Estimates only: a machine-learned model predicted what each named method would give, and no value below is a calculation or measurement. Some random noise has been added.

If you need the separation energy per unit area (after relaxation, impurity kept on the side that minimizes the energy) for a film of Ir(111) on Pt-ended PtCoO2(0001) (delafossite structure) with 10.4 atoms/nm² of O at the interface (remark: this method has passed no lab check, and failed one on pairs that react), ML-predicted r2SCAN+rVV10 gives 3.0 J/m².
Modelling quartz-type SiO2(0001) coated with Co(0001), with H at a coverage of 0.62 ML at the boundary (remark: this method failed a lab check: a work of adhesion's change between two substrates) with ML-predicted r2SCAN+rVV10, one finds that the relaxed adhesion energy (work per area to split the interface, minimized over which surface keeps the impurity) is 0.36 J/m2.
With exchange and correlation described by ML-predicted r2SCAN, the relaxed work of adhesion for the In(101)/NaF(001) (rock salt structure) interface after the addition of an amount of Mg equivalent to 1/3 ML (remark: not checked against measurements) is 0.3 J/m².
In the ML-predicted r2SCAN+rVV10 description of Ag(001)/SnO2(101) (rutile structure) with H at an areal density of 9.2 nm^-2 between film and substrate (remark: this method failed a lab check: a work of adhesion's change between two substrates), the relaxed separation work (lower of the values for leaving the impurity on the film or on the substrate) is 0.7 J/m2.
At the ML-predicted r2SCAN level, the relaxed interfacial work of separation for Sn(100) on Mo-ended CuAl2-type Mo2B(001) with N at a coverage of 0.30 ML where the two meet (remark: not checked against measurements) is 1.7 J/m2.
Checked the ML-predicted r2SCAN relaxed separation work for Bi(0001) in contact with Sc2O3(110) (bixbyite structure) across an interface containing F at a coverage of 1 ML (remark: not checked against measurements) and got 0.85 J/m².
If you need the relaxed separation energy per unit area for In(101) on ZrSi2(001) (C49 structure) with 2.7e14 atoms/cm² of C between them (remark: this method has passed no lab check, and failed one on pairs that react), ML-predicted r2SCAN+rVV10 gives 1.2 J/m².
If ML-predicted r2SCAN is used for In(101) bonded to TiO2-ended SrTiO3(001) (cubic perovskite structure) with an amount of S equivalent to 1 ML in between (remark: not checked against measurements), the resulting relaxed interfacial work of separation is 0.51 J/m².
The predicted relaxed work of adhesion for the Bi(0001)-on-rhombohedral oxyfluoride-type YOF(0001) interface carrying Cl at 0.57 monolayer coverage (remark: not checked against measurements), using ML-predicted r2SCAN, is about 0.2 J/m².
Note that the ML-predicted r2SCAN relaxed adhesion energy (work per area to split the interface, minimized over which surface keeps the impurity) for the TiAl(101)/TiSi-ended Ti5Si3(0001) (Mn5Si3 structure) junction incorporating 1.1e15 S atoms per square centimetre (remark: not checked against measurements) is 1.39 J/m2.
The impurity-modified work of separation obtained with ML-predicted r2SCAN+rVV10 for NiAl(110) on WSi-ended W5Si3-type W5Si3(110) with 7.5 atoms/nm² of Cl where the two meet (remark: this method has passed no lab check, and failed one on pairs that react) is about 0.3 J/m².
Q: What is the ML-predicted r2SCAN separation energy per unit area (after relaxation, impurity kept on the side that minimizes the energy) for the In(101)/ZrC(001) (rock salt structure) interface after the addition of 1.08 ML of Cl (remark: not checked against measurements)? A: 0.3 J/m².
Result for Li(110) deposited over Cl at a dose of 2.0e14 cm^-2 on N-ended Ta2N(-12-11) (ε-Fe2N structure) (remark: not checked against measurements), ML-predicted r2SCAN level, work of separation (relaxed, with the impurity staying on whichever surface gives the lower energy): about 1.92 J/m².
Here the film-substrate work of separation (including relaxation, with the impurity remaining on the surface where it is more stable) for the Bi(0001)-on-SiO2(110) (rutile structure) interface carrying S at an areal density of 11.9 nm^-2 (remark: not checked against measurements) is given by ML-predicted r2SCAN as 0.3 J/m2.
ML-predicted r2SCAN+rVV10 predicts the interfacial work of separation (both surfaces relaxed, impurity retained by the one that binds it more strongly) for the In(101)/TaN(10-10) (tungsten carbide structure) junction incorporating O at 0.39 monolayer coverage (remark: this method has passed no lab check, and failed one on pairs that react) to be 1.3 J/m².
What does ML-predicted r2SCAN+rVV10 give for the relaxed work of separation (impurity left on the energetically preferred surface) of the Al(111)/CrB-type TaB(111) stack with 2.5 S atoms per square nanometre between the layers (remark: this method has passed no lab check, and failed one on pairs that react)? 1.9 J/m².
Density functional theory with ML-predicted r2SCAN puts the separation energy per unit area (after relaxation, impurity kept on the side that minimizes the energy) for the Pd(111)-on-TiO2(101) (rutile structure) interface carrying P at 0.87 monolayer coverage (remark: not checked against measurements) at 0.40 J/m².
